Predictions of a model fitted to DFT for materials that may not exist (not first-principles results):

Within ML-HSE06 hybrid DFT, interstitial F in NaCdScF6 (P42nm) (remark: further charges may be stable) is found to have a (0/-) acceptor level above the valence band of 1.8 eV.